Machine-learning estimates, not calculations

Fm-3m MnSe(100) on P-4m2 InGaSb2(100) [zincblende (110)]
functional: ML-r²SCAN+rVV10
work of separation: 0.49 J/m²

Pd₂B (101)/Ba₃SnO (110) stack
functional: ML-r²SCAN+rVV10
work of separation: 1.45 J/m²

Re (10-10)/YCuS₂ (100) stack
functional: ML-r²SCAN+rVV10
remark: this method failed a lab check: work of separation
work of separation: 1.89 J/m²

Ag (110)/CuInS₂ (101) stack
functional: ML-r²SCAN+rVV10
remark: this method failed a lab check: work of separation
work of separation: 1.26 J/m²

P63/mmc Os(10-11) on P63/mmc Ta2AlC(0001)
functional: ML-r²SCAN+rVV10
work of separation: 6.92 J/m²

BaPd (111)/PdCoO₂ (01-12) stack
functional: ML-r²SCAN+rVV10
work of separation: 1.67 J/m²

Pnna SnWO4(010) on P-3m1 ZrS2(0001)
functional: ML-r²SCAN+rVV10
work of separation: 0.21 J/m²

HgCdO₂ (11-1)/ScNbO₄ (010) stack
functional: ML-r²SCAN+rVV10
work of separation: 1.2 J/m²

V₂B₃ (010)/Cu₂CdSiTe₄ (001) stack
functional: ML-r²SCAN+rVV10
remark: this method failed a lab check: work of separation
work of separation: 1.95 J/m²

AuI (001)/InOF (011) stack
functional: ML-r²SCAN+rVV10
work of separation: 0.28 J/m²

Pt (111)/LaZn (110) stack
functional: ML-r²SCAN+rVV10
work of separation: 4.2 J/m²

P-3m1 Sc2C(0001) on Fm-3m TiC(100)
functional: ML-r²SCAN+rVV10
work of separation: 3.02 J/m²

cubic CuI (110)/BaZnO₂ (0001) stack
functional: ML-r²SCAN+rVV10
work of separation: 0.54 J/m²

Rh (110)/AgInTe₂ (110) stack
functional: ML-r²SCAN+rVV10
remark: this method failed a lab check: work of separation
work of separation: 2.49 J/m²

LaSb (100)/VN (100) stack
functional: ML-r²SCAN+rVV10
work of separation: 1.13 J/m²

SrTiO₃ (110)/Th₂N₂Te (103) stack
functional: ML-r²SCAN+rVV10
work of separation: 1.43 J/m²

Nb₂Se₉ (001)/CdGeAs₂ (100) stack
functional: ML-r²SCAN+rVV10
work of separation: 0.45 J/m²

Nb₄N₅ (001)/ErSb (100) stack
functional: ML-r²SCAN+rVV10
work of separation: 1.45 J/m²

TaB₂ (0001)/CdCl₂ (0001) stack
functional: ML-r²SCAN+rVV10
remark: this method failed a lab check: work of separation
work of separation: 0.62 J/m²

Fm-3m Cu(111) on Fm-3m Rh2P(110)
functional: ML-r²SCAN+rVV10
work of separation: 2.91 J/m²

CuRhO₂ (10-14)/SiGe (110) stack
functional: ML-r²SCAN+rVV10
work of separation: 2.71 J/m²

BaI₂ (100)/ZnGeN₂ (010) stack
functional: ML-r²SCAN+rVV10
work of separation: 0.48 J/m²

LaNi₂ (100)/TiAl₃ (001) stack
functional: ML-r²SCAN+rVV10
work of separation: 3.62 J/m²

PdF₄ (100)/SrCl₂ (111) stack
functional: ML-r²SCAN+rVV10
work of separation: 0.99 J/m²

Pm-3n Mo3Si(111) on Pm-3n W(111)
functional: ML-r²SCAN+rVV10
work of separation: 6.66 J/m²

P6/mmm YbSi2(10-11) on Fm-3m Al(100)
functional: ML-r²SCAN+rVV10
work of separation: 1.5 J/m²

RuSb₂ (110)/K₃AuO (110) stack
functional: ML-r²SCAN+rVV10
work of separation: 0.81 J/m²

Nb₄AlC₃ (0001)/Ta₂N (0001) stack
functional: ML-r²SCAN+rVV10
work of separation: 5.86 J/m²

Be (10-11)/Nb (111) stack
functional: ML-r²SCAN+rVV10
work of separation: 3.96 J/m²

Gd₂BiO₂ (101)/CaI₂ (0001) stack
functional: ML-r²SCAN+rVV10
remark: this method failed a lab check: work of separation
work of separation: 0.22 J/m²

RuSi (110)/NaBr (110) stack
functional: ML-r²SCAN+rVV10
work of separation: 0.51 J/m²

R-3m HgIn(10-14) on P4/nmm ZrS(001)
functional: ML-r²SCAN+rVV10
work of separation: 0.82 J/m²